Surrogate-model predictions

We ran ML-predicted HSE06 on an interstitial Fe atom adjacent to a single Na interstitial in Ge-I (remark: shallow levels aren't counted) and found that its ε(+2/+1) above the valence band maximum is 0.2 eV.

When Y on Ge's site next to interstitial Be in α-quartz GeO2 (P3121) is calculated with estimated HSE06 (remark: shallow levels aren't counted), the position of the +1/-1 level above the VBM is 5.22 eV.

When the 1NN complex of Si substituting for O with one H atom in an interstitial position in wurtzite ZnO is calculated with ML-predicted HSE06 (remark: shallow levels aren't counted), the ε(+3/+1) above the valence band maximum is 0.5 eV.

We ran estimated HSE06 on the first-neighbour pair formed by substitutional Cd on the Ga site and Fe occupying one Ga site in β-Ga2O3 (C2/m) (remark: shallow levels aren't counted) and found that its ε(+2/+1) − E_V is 0.25 eV.

We ran ML-HSE06 on an extra, interstitial oxygen atom beside tungsten on the hafnium site in polar orthorhombic HfO2 (remark: shallow levels aren't counted) and found that its ε(0/-1) above the valence band maximum is 3.44 eV.

When the Cl_C-Ga_C complex in 4H-SiC (P63mc) is calculated with ML-predicted HSE06 (remark: shallow levels aren't counted), the position of the +3/+2 level above the VBM is 0.08 eV.

When Al on In's site next to interstitial Cu in bixbyite In2O3 is calculated with ML-HSE06 (remark: shallow levels aren't counted), the location of ε(+3/+2) above the valence band edge is 0.23 eV.

When C on the Ga site paired with interstitial F in wurtzite GaN (P63mc) is calculated with estimated HSE06 (remark: shallow levels aren't counted), the E(+1/0) − E_VBM is 0.93 eV.

When F on As's site next to interstitial H in zinc-blende GaAs (F-43m) is calculated with surrogate HSE06 (remark: shallow levels aren't counted), the transition level above valence band (+1/-1) is 1.13 eV.

We ran surrogate HSE06 on P on Al's site next to a vacancy of N in wurtzite AlN (P63mc) (remark: shallow levels aren't counted) and found that its -1/-2 ionization level above the VBM is 4.77 eV.

We ran ML-predicted HSE06 on the 1NN complex of the C_Al substitutional defect with the S-on-O substitution in alpha-Al2O3 (R-3c) (remark: shallow levels aren't counted) and found that its -1/-2 level, VBM-referenced is 6.13 eV.

When a complex of a lattice vacancy and a vanadium interstitial in Si is calculated with surrogate HSE06 hybrid DFT (remark: shallow levels aren't counted), the (0/+1) defect level above the top of the valence band is 0.35 eV.